| Compound | Symmetry | Theory | Shear modulus [GPa] |
|---|---|---|---|
| Zr2PSe2 | P63mc | ML-r2SCAN | 25 |
| ZnCdZrS4 | Imma | ML-r2SCAN | 27 |
| NaLa2CuSe4 | Cmcm | ML-r2SCAN | 20 |
| ZrTi2C | Cmcm | ML-r2SCAN | 84 |
| TaS5 | Cmcm | ML-r2SCAN | 14 |
| NbC4H4O4·4H2O | P-1 | ML-r2SCAN+U+rVV10 | 11 |
| NaNi30Zn20InGe4 | C2/m | ML-r2SCAN | 57 |
| Fe2CoNi | Pmn21 | ML-r2SCAN | 77 |
| FrMg2ScCuF10 | Cmcm | ML-r2SCAN | 36 |
| Li4ZrSi6Al9 | C2/m | ML-r2SCAN | 51 |
| ThHfRhZn | F-43m | ML-r2SCAN | 28 |
| TiZn5Sn | R-3m | ML-r2SCAN | 44 |